| formula | space group | functional | estimated E_gap [eV] |
|---|---|---|---|
| Mg2Ga4SiGeN8 | Pc | ML-HSE06 hybrid DFT | 4.01 |
| KRbLaS10 | P1 | ML-HSE06 hybrid DFT | 2.30 |
| CdGa₂SiN₄ | Pnma, #62 | ML-HSE06 hybrid DFT | 3.05 |
| Sc12Sn9Sb14C2 | R-3c | ML-HSE06 hybrid DFT | 0.00 |
| Rb₂CdNp₃O₁₂ | P-3, #147 | ML-HSE06 hybrid DFT | 2.90 |
| CuCrTaS₄ | I-42d, #122 | ML-HSE06 hybrid DFT | 0.75 |
| SiSnTe₂W₂O₁₆ | Fmmm, #69 | ML-HSE06 hybrid DFT | 3.22 |
| ZrNbCr₂RuO₁₃ | R-3, #148 | ML-HSE06 hybrid DFT | 2.26 |
| Sc2S3 | P-3m1 | ML-HSE06 hybrid DFT | 2.43 |
| Hf₁₀NbIn₁₆O₅ | R3, #146 | ML-HSE06 hybrid DFT | 0.00 |
| Zn₈Al₄TaSb₃N₁₆ | P1, #1 | ML-HSEsol | 2.99 |
| Y₃Ag₃HfSe₈ | R-3m, #166 | ML-HSE06 hybrid DFT | 2.03 |